Estimates for ideal, clean interfaces

Crystal & Functional & Remark & Ideal work of separation [J/m^2] \\
\hline
CuSbS$_2$ (100) covered by ZrSi$_2$ (001) & estimated r²SCAN+rVV10 & this method failed a lab check: work of separation & 1.47 \\
tugarinovite-type MoO$_2$ (−101)/Co (0001) interface & estimated r²SCAN+rVV10 & this method has passed no lab check, and failed one on pairs that react & 1.96 \\
Pd$_3$B (010) covered by Cu (110) & estimated r²SCAN+rVV10 & - & 3.13 \\
Sr$_2$NBr (10-11) covered by CoSb$_3$ (110) & estimated r²SCAN+rVV10 & - & 1.24 \\
V$_3$Sb (100) covered by LaSe (100) & estimated r²SCAN+rVV10 & - & 1.78 \\
Pm-3m Ni3Ge(110) on Fm-3m Rh(111) & estimated r²SCAN+rVV10 & - & 4.44 \\
Pt$_3$Ge$_2$ (001) covered by PtSi (100) & estimated r²SCAN+rVV10 & - & 2.11 \\
GeSe (100) covered by ScNiBi (110) & estimated r²SCAN+rVV10 & - & 0.95 \\
SrSb$_2$O$_6$ (11-20) covered by TaC (100) & estimated r²SCAN+rVV10 & this method failed a lab check: work of separation & 2.33 \\
Fm-3m Au(111) on F-43m InP(111)A & estimated r²SCAN+rVV10 & this method failed a lab check: work of separation & 1.61 \\
InNbO$_4$ (010) covered by ZrS (001) & estimated r²SCAN+rVV10 & this method failed a lab check: work of separation & 1.39 \\
LaRh (010) covered by Pt (100) & estimated r²SCAN+rVV10 & - & 3.79 \\
Pm-3m YPt3(110) on Fd-3m YNi2(110) & estimated r²SCAN+rVV10 & - & 4.49 \\
R3m MoS2(0001) on C2/c BiO2(100) & estimated r²SCAN+rVV10 & - & 0.23 \\
LiCl (100) covered by SrGeO$_3$ (11-1) & estimated r²SCAN+rVV10 & - & 0.49 \\
Fm-3m Cu(111) on Pm-3n Nb3Au(110) & estimated r²SCAN+rVV10 & - & 3.7 \\